Surrogate-model predictions (not calculations):

When KAlSi3O8 [P-1] (at 300 K) is calculated with ML-r2SCAN, the isotopically pure lattice thermal conductivity is 1.8 W/m·K. When pseudobrookite-type Ta3N5(110) with a Pd(111) overlayer is calculated with ML-r2SCAN+rVV10 with HSE06 band edges, the electron injection barrier is 0.8 eV. We ran ML-r2SCAN on CNOTi6 [P4_2nm] and found that its E_f is -1.4 eV/atom. We ran ML-r2SCAN on AsCu5 [P-62m] and found that its ħω_p is 6.0 eV. When W and Se on each other's sites in WSe2 [P63/mmc] (charge: 0) is calculated with ML-r2SCAN+rVV10, the E_f (close antisite pair) is 9.5 eV. When La2NiS6Sn [R3m] is calculated with ML-r2SCAN and r2SCAN+rVV10, the static ε_r is 21. When the La–In antisite pair in In2La [Imma] (charge: 0) is calculated with ML-r2SCAN, the E_f (close antisite pair) is 2.1 eV. When Cs2N2PrSc3Te8 [C2/m] is calculated with ML-r2SCAN and r2SCAN+rVV10, the static ε_r is 15. We ran ML-HSE06 on aluminum-site silicon (Si_{Al}) in AlInO6Zn3 [R-3] (remark: further charges may be stable) and found that its (0/+1) CTL above the VBM is 3.4 eV. When BaLaCoRuO6 [Cm] is calculated with ML-r2SCAN, the E_f is -2.3 eV/atom. When a neutral carbon monovacancy (V_{C}) in C13Mn3Mo3W10 [R3] (carbon-rich environment) is calculated with ML-r2SCAN, the energy of formation is 0.4 eV. We ran ML-HSE06 with spin–orbit coupling on the In0.375Al0.375Ga0.25As/InAs heterojunction on a (001) GaAs substrate (remark: this method failed a lab check) and found that its conduction band lineup (InAs measured from In0.375Al0.375Ga0.25As) is -0.6 eV.